Estimates for ideal, clean interfaces

compound	theory	remark	work of separation [J/m²]
I4_1/amd YSi2 (001) with a Cmcm CrB (010) overlayer	surrogate r2SCAN+rVV10	-	5.57
I-42d CuAlTe2 (001) with a F-43m GaAs (100) overlayer	surrogate r2SCAN+rVV10	-	1.55
P-43n Ag3PO4 (110) with a P4_2/mnm GeO2 (100) overlayer	surrogate r2SCAN+rVV10	-	0.57
Fd-3m PrPt2(110) on P4/nmm WO3(001)	surrogate r2SCAN+rVV10	this method failed a lab check: work of separation	1.9